Within ML-r2SCAN+rVV10 with HSE06 band edges, I$\bar{4}$2m Cu$_2$CdGeSe$_4$(001) covered by P6$_3$/mcm Zr$_5$Ge$_3$(10$\bar{1}$0) (remark: this method failed a lab check) is found to have an E$_c$ − E$_F$ at the interface of 0.4 eV.
O vacancy migration in Sc$_6$Re$_3$Ru$_3$N$_4$O$_{14}$ (Pnc2, #30) (path: the easiest) was studied in ML-r2SCAN on a learned potential's paths, where its migration energy equals 1.8 eV.